Estimates, from a fitted model

# ML-estimated band gap energy [eV]
Cs$_{3}$Nb$_{2}$Cr$_{0.1}$Sb$_{0.9}$Te$_{11}$: 0.63
Sr0.2Pb0.8Se: 0.69
Tl2Hg0.92Zn0.08SiTe4: 0.76
Ce0.85Gd0.15O2: 3.14
CsIn0.32W1.68O6: 3.51
GeO$_{0.25}$S$_{0.75}$: 1.75
Rb$_{6}$Bi$_{3.85}$La$_{0.15}$O$_{9}$: 2.74
PbTe$_{2}$O$_{6}$: 2.81